Estimates, from a fitted model

# ML-estimated minimum direct gap [eV]; ML-estimated Debye temperature [K]; ML-estimated band-gap energy [electron-volts]; ML-estimated bulk modulus [GPa]
MoNb0.001Se1.999 | 1.5, 250, 1.42, 46
Sr2Ge4Ru3O16 | 1.8, 370, 1.63, 78
B6Ba4O13 | 6.3, 280, 6.03, 52
CuBiClO2 | 2.0, 240, 1.67, 57
hexagonal Mo0.999Zr0.001S2 (P6_3/mmc) | 1.9, 300, 1.82, 53
EuO8RbSe2 | 2.6, 260, 2.82, 40
Ni5O30Ta11 | 3.5, 460, 3.50, 210
Eu3Li2S8Sn2 | 1.9, 250, 1.88, 43